Machine-learning estimates, not calculations

At the ML-r2SCAN+rVV10 level, a film of cubic ZnS(110) on YAlO3(100) shows an interface separation energy of 1.44 J/m².
At the ML-r2SCAN+rVV10 level, a film of SrPd5(10-10) on AgCd2GaS4(010) (remark: this method failed a lab check: work of separation) shows an interface separation energy of 1.62 J/m².